According to ML-r2SCAN shifted to the HSE06 gap, RaSnV2O8 in P-3 has a direct absorption coefficient at 589 nm of 0 per μm. According to ML-r2SCAN+rVV10 shifted to the HSE06 gap, La3NTe3 in C2/m has a direct absorption coefficient at 589 nm of 2 per μm. According to ML-r2SCAN+U shifted to the HSE06 gap, Zr2Cr3Bi3Ba2O15 in Cmmm, #65 has a direct absorption coefficient at 589 nm of 0 per μm. According to ML-r2SCAN shifted to the HSE06 gap, ZnCa3O4 in I-42m has a direct absorption coefficient at 589 nm of 0 per μm. According to ML-r2SCAN+rVV10 shifted to the HSE06 gap, CaEuBr4 in C2/m, #12 has a direct absorption coefficient at 589 nm of 0 per μm. At the ML-r2SCAN+U shifted to the HSE06 gap level, RuHfCrO6 in Fmm2, #42 shows a direct absorption coefficient at 589 nm of 13 per μm. According to ML-r2SCAN+rVV10 shifted to the HSE06 gap, ordered Rb0.5Na0.5FeS2 in C2, #5 has a direct absorption coefficient at 589 nm of 0 per μm. At the ML-r2SCAN+rVV10 shifted to the HSE06 gap level, Hg2Sn3Se8 in C2/m shows a direct absorption coefficient at 589 nm of 13 per μm. According to ML-r2SCAN+rVV10 shifted to the HSE06 gap, Ba2CaSb2 in P-3m1 has a direct absorption coefficient at 589 nm of 19 per μm. According to ML-r2SCAN shifted to the HSE06 gap with spin–orbit coupling, Cd35HgTe28Se8 in P-4m2, #115 has a direct absorption coefficient at 589 nm of 6 per μm. At the ML-r2SCAN+rVV10 shifted to the HSE06 gap level, Sb14H11Cl2N in P2_1, #4 shows a direct absorption coefficient at 589 nm of 8 per μm. According to ML-r2SCAN shifted to the HSE06 gap, Zr3YF15 in R-3c, #167 has a direct absorption coefficient at 589 nm of 0 per μm. At the ML-r2SCAN+U shifted to the HSE06 gap level, Ba2MnF6 in P-3m1 shows a direct absorption coefficient at 589 nm of 0 per μm. At the ML-r2SCAN+rVV10 shifted to the HSE06 gap level, K6O2Se in C2/m, #12 shows a direct absorption coefficient at 589 nm of 0 per μm. According to ML-r2SCAN+U shifted to the HSE06 gap, Cr4Ti2O9 in Cc has a direct absorption coefficient at 589 nm of 2 per μm. According to ML-r2SCAN shifted to the HSE06 gap with spin–orbit coupling, Sr2PoF8 in Imm2, #44 has a direct absorption coefficient at 589 nm of 0 per μm. According to ML-r2SCAN shifted to the HSE06 gap with spin–orbit coupling, ZnBa2SbAs in P2_1/m, #11 has a direct absorption coefficient at 589 nm of 26 per μm. At the ML-r2SCAN+rVV10 shifted to the HSE06 gap level, C4H14Br2In2O in C2/c, #15 shows a direct absorption coefficient at 589 nm of 0 per μm. According to ML-r2SCAN+rVV10 shifted to the HSE06 gap, Sb13H9BCl3N in P-1, #2 has a direct absorption coefficient at 589 nm of 15 per μm. At the ML-r2SCAN+rVV10 shifted to the HSE06 gap level, BiNpMgF12 in P-1, #2 shows a direct absorption coefficient at 589 nm of 0 per μm. At the ML-r2SCAN shifted to the HSE06 gap level, RuRh2CoO6 in I4_132, #214 shows a direct absorption coefficient at 589 nm of 13 per μm. According to ML-r2SCAN+rVV10 shifted to the HSE06 gap, C5H13Cl3N2Be in P2_1, #4 has a direct absorption coefficient at 589 nm of 0 per μm. According to ML-r2SCAN+rVV10 shifted to the HSE06 gap, ordered Ba0.25Sr0.5Ca0.25Cl2 in Pmmm, #47 has a direct absorption coefficient at 589 nm of 0 per μm. At the ML-r2SCAN+rVV10 shifted to the HSE06 gap level, SnK2S3 in C2/m, #12 shows a direct absorption coefficient at 589 nm of 0 per μm.